Estimates for ideal, clean interfaces

{"compound": "Tc(0001)/SmSI(0001) junction", "method": "estimated r2SCAN+rVV10", "remark": "this method failed a lab check: work of separation", "work of separation [J/m²]": 0.56}
{"compound": "Mo(100)/PtS2(0001) junction", "method": "estimated r2SCAN+rVV10", "remark": "this method failed a lab check: work of separation", "work of separation [J/m²]": 2.96}
{"compound": "P6222 TaGe2(0001) on Pnma MgB4(100)", "method": "estimated r2SCAN+rVV10", "remark": "this method failed a lab check: work of separation", "work of separation [J/m²]": 1.92}
{"compound": "Pm-3n V3Si(110) on Pm-3m TbMg(111)", "method": "estimated r2SCAN+rVV10", "work of separation [J/m²]": 3.05}
{"compound": "F-43m AlSb(110) on Fm-3m Cs2ZrCl6(110)", "method": "estimated r2SCAN+rVV10", "work of separation [J/m²]": 0.19}
{"compound": "P21/c MoO2(10-1) on P63/mmc MoSe2(0001)", "method": "estimated r2SCAN+rVV10", "remark": "this method failed a lab check: work of separation", "work of separation [J/m²]": 0.31}
{"compound": "Fm-3m Ni(100) on Pmmn TaNi3(010)", "method": "estimated r2SCAN+rVV10", "work of separation [J/m²]": 4.49}
{"compound": "NiGe(101)/AlB2-type YSi2(11-20) junction", "method": "estimated r2SCAN+rVV10", "work of separation [J/m²]": 2.43}
{"compound": "Ni(111)/Pd2Si(0001) junction", "method": "estimated r2SCAN+rVV10", "work of separation [J/m²]": 3.76}
{"compound": "WC(10-10)/PbTe(100) junction", "method": "estimated r2SCAN+rVV10", "remark": "this method failed a lab check: work of separation", "work of separation [J/m²]": 0.9}
{"compound": "HoMg(110)/Nb2GaC(0001) junction", "method": "estimated r2SCAN+rVV10", "work of separation [J/m²]": 3.2}
{"compound": "Pbam Pb3O4(100) on Pnma Sr3SiO(100)", "method": "estimated r2SCAN+rVV10", "work of separation [J/m²]": 1.77}
{"compound": "CrB(111)/Co2B(101) junction", "method": "estimated r2SCAN+rVV10", "work of separation [J/m²]": 6.44}
{"compound": "MoP(10-10)/LaPb3(110) junction", "method": "estimated r2SCAN+rVV10", "work of separation [J/m²]": 1.85}
{"compound": "cubic C(111)/GeSb2Te4(0001) junction", "method": "estimated r2SCAN+rVV10", "work of separation [J/m²]": 1.08}
{"compound": "hexagonal La(0001)/Ni3B(001) junction", "method": "estimated r2SCAN+rVV10", "work of separation [J/m²]": 3.59}
{"compound": "Pbcn W2C(101) on C2/m Nb2Se(100)", "method": "estimated r2SCAN+rVV10", "work of separation [J/m²]": 3.06}
{"compound": "tetragonal YSi2(101)/GaAs(110) junction", "method": "estimated r2SCAN+rVV10", "remark": "this method failed a lab check: work of separation", "work of separation [J/m²]": 1.31}
{"compound": "V8N(100)/Ir(110) junction", "method": "estimated r2SCAN+rVV10", "work of separation [J/m²]": 6.5}
{"compound": "Sc5Ge3(10-10)/BiCuS2(001) junction", "method": "estimated r2SCAN+rVV10", "remark": "this method failed a lab check: work of separation", "work of separation [J/m²]": 3.12}
{"compound": "YGe(010)/BaSnO3(100) junction", "method": "estimated r2SCAN+rVV10", "remark": "this method failed a lab check: work of separation", "work of separation [J/m²]": 3.07}
{"compound": "tetragonal BaTiO3(210)/ScF3(110) junction", "method": "estimated r2SCAN+rVV10", "work of separation [J/m²]": 1.57}
{"compound": "Ba(110) in contact with spinel-structured MgAl2O4(001)", "method": "estimated r2SCAN+rVV10", "remark": "this method failed a lab check: a work of adhesion's change between two substrates", "work of separation [J/m²]": 0.5}
{"compound": "MoP(10-11)/Re(0001) junction", "method": "estimated r2SCAN+rVV10", "work of separation [J/m²]": 4.59}
{"compound": "ZrB2(11-20)/Zr3GeO8(001) junction", "method": "estimated r2SCAN+rVV10", "remark": "this method failed a lab check: work of separation", "work of separation [J/m²]": 2.02}
{"compound": "Zr2Ni(101)/B6As(10-11) junction", "method": "estimated r2SCAN+rVV10", "remark": "this method failed a lab check: work of separation", "work of separation [J/m²]": 5.52}
{"compound": "ZnSnP2(100)/K2MgH4(001) junction", "method": "estimated r2SCAN+rVV10", "work of separation [J/m²]": 0.31}
{"compound": "RbSmO2(0001)/rhombohedral InSe(0001) junction", "method": "estimated r2SCAN+rVV10", "work of separation [J/m²]": 0.31}
{"compound": "P6/mmm YSi2(11-20) on P4/nmm BaZrN2(001)", "method": "estimated r2SCAN+rVV10", "remark": "this method failed a lab check: work of separation", "work of separation [J/m²]": 0.72}
{"compound": "Al(001) in contact with Al2O3(01−12) (corundum type)", "method": "estimated r2SCAN+rVV10", "remark": "this method failed a lab check: a work of adhesion's change between two substrates", "work of separation [J/m²]": 1.07}
{"compound": "Hf(10-10)/CuMnAs(100) junction", "method": "estimated r2SCAN+rVV10", "work of separation [J/m²]": 3.19}
{"compound": "P-4m2 Ga2AsP(112) [zincblende (110)] on Pbca ZnAs(010)", "method": "estimated r2SCAN+rVV10", "work of separation [J/m²]": 1.2}